Estimated by a model fitted to DFT

According to surrogate r2SCAN+rVV10, cubic TiRu(110) on top of tetragonal CuAl$_2$(211) has a W$_{sep}$ of 3.9 J/m^2.
At the surrogate r2SCAN+rVV10 level, hexagonal LaCu$_2$(10-11) on top of zircon-type HfSiO$_4$(101) (remark: this method failed a lab check: work of separation) shows a W$_{sep}$ of 2 J/m^2.
At the surrogate r2SCAN+rVV10 level, hexagonal Mg(0001) on top of rhombohedral B$_{13}$C$_2$(01-15) shows a W$_{sep}$ of 2.9 J/m^2.
At the surrogate r2SCAN+rVV10 level, cubic YH$_2$(111) on top of hexagonal WSe$_2$(0001) (remark: this method failed a lab check: work of separation) shows a W$_{sep}$ of 0.6 J/m^2.